Machine-learning estimates, not calculations

Task: estimate the ML-r²SCAN+rVV10 result for platinum silicide (011) covered by molybdenum phosphide (101̄1).
Answer: W_sep 2.74 J/m²

Q: What does ML-r²SCAN+rVV10 give for Fd-3m LaRh2(110) on I4/mcm Pt3Ge(112)?
A: The W_sep is 4.24 J/m².

Q: What does ML-r²SCAN+rVV10 give for CaSnF₆(011̄2) covered by SrP(101̄0)?
A: The W_sep is 1.01 J/m².

Task: estimate the ML-r²SCAN+rVV10 result for P41212 Ti5Si4(001) on I4/mmm Mn2Au(001).
Answer: W_sep 3.43 J/m²

Q: What does ML-r²SCAN+rVV10 give for YGe(001) covered by tantalum hemicarbide (0001)?
A: The W_sep is 3.03 J/m².

Q: What does ML-r²SCAN+rVV10 give for hexagonal cobalt(101̄0) covered by YPt₃(110)?
A: The W_sep is 4.24 J/m².

Task: estimate the ML-r²SCAN+rVV10 result for RbO(011) covered by copper monotelluride (001) (remark: this method failed a lab check: work of separation).
Answer: W_sep 0.3 J/m²

Q: What does ML-r²SCAN+rVV10 give for FeNi(001) covered by α-W(100)?
A: The W_sep is 5.15 J/m².

Q: What does ML-r²SCAN+rVV10 give for tantalum ditelluride (201̄) covered by Mo₃Te₄(112̄0)?
A: The W_sep is 0.36 J/m².

Task: estimate the ML-r²SCAN+rVV10 result for Al-terminated 211 MAX-structured Ta₂AlC(0001) with a nickel(111) overlayer (remark: this method has passed no lab check, and failed one on pairs that react).
Answer: W_sep 4.49 J/m²

Q: What does ML-r²SCAN+rVV10 give for YAg(110) covered by Nb₃Pt(100)?
A: The W_sep is 3.47 J/m².

Task: estimate the ML-r²SCAN+rVV10 result for CaGa₂As₂(112̄0) covered by silver(110) (remark: this method failed a lab check: work of separation).
Answer: W_sep 1.35 J/m²

Q: What does ML-r²SCAN+rVV10 give for P63/mmc TaS2(0001) on I4/mmm Ba2ZrO4(001) (remark: this method failed a lab check: work of separation)?
A: The W_sep is 0.6 J/m².

Task: estimate the ML-r²SCAN+rVV10 result for titanium disilicide (010) (C49 type) with a hafnium(0001) overlayer (remark: this method has passed no lab check, and failed one on pairs that react).
Answer: W_sep 3.9 J/m²

Task: estimate the ML-r²SCAN+rVV10 result for scandium fluoride (110) covered by diplatinum silicide (100) (remark: this method failed a lab check: work of separation).
Answer: W_sep 0.39 J/m²

Task: estimate the ML-r²SCAN+rVV10 result for P63/mmc PdTe(10-11) on Pm-3m HoMg(110).
Answer: W_sep 2.62 J/m²

Task: estimate the ML-r²SCAN+rVV10 result for P6222 TaGe2(10-11) on I4/mmm ZrH2(112).
Answer: W_sep 2.48 J/m²

Q: What does ML-r²SCAN+rVV10 give for Pd₇Se₂(001) covered by YIr₂(110)?
A: The W_sep is 3.37 J/m².

Q: What does ML-r²SCAN+rVV10 give for P63mc ZnS(10-10) [4H polytype] on R-3 SbI3(0001)?
A: The W_sep is 0.23 J/m².

Q: What does ML-r²SCAN+rVV10 give for barium peroxide (110) covered by BaNb₄O₆(001) (remark: this method failed a lab check: work of separation)?
A: The W_sep is 1.59 J/m².

Q: What does ML-r²SCAN+rVV10 give for zirconium(0001) covered by PtSb(101̄0)?
A: The W_sep is 3.18 J/m².

Q: What does ML-r²SCAN+rVV10 give for TiN(001) on HfSi2(101) (C49 structure) (remark: this method has passed no lab check, and failed one on pairs that react)?
A: The W_sep is 1.5 J/m².

Task: estimate the ML-r²SCAN+rVV10 result for cadmium metaarsenate (101̄0) covered by calcium pyrovanadate (100).
Answer: W_sep 0.83 J/m²

Task: estimate the ML-r²SCAN+rVV10 result for P63/mmc Re(10-10) on R-3c Al2O3(01-12) (remark: this method failed a lab check: work of separation).
Answer: W_sep 1.59 J/m²

Task: estimate the ML-r²SCAN+rVV10 result for scandium monosulfide (100) covered by titanium(101̄0).
Answer: W_sep 2.2 J/m²

Task: estimate the ML-r²SCAN+rVV10 result for dititanium carbide (100) covered by silver(111).
Answer: W_sep 2.18 J/m²

Task: estimate the ML-r²SCAN+rVV10 result for silver hexafluoroantimonate (100) covered by barium zirconate (100).
Answer: W_sep 1.1 J/m²

Q: What does ML-r²SCAN+rVV10 give for Ti₆O(101̄0) covered by diiron boride (101)?
A: The W_sep is 4.51 J/m².

Q: What does ML-r²SCAN+rVV10 give for indium germanate (010) covered by cubic zinc sulfide (111)B?
A: The W_sep is 1.51 J/m².

Task: estimate the ML-r²SCAN+rVV10 result for hafnium dodecaboride (100) covered by MgPd(111).
Answer: W_sep 3.11 J/m²

Q: What does ML-r²SCAN+rVV10 give for Cu₂SnTe₃(010) covered by SrGa₄(112)?
A: The W_sep is 0.92 J/m².

Q: What does ML-r²SCAN+rVV10 give for titanium diboride (101̄1) covered by titanium digermanide (111)?
A: The W_sep is 2.55 J/m².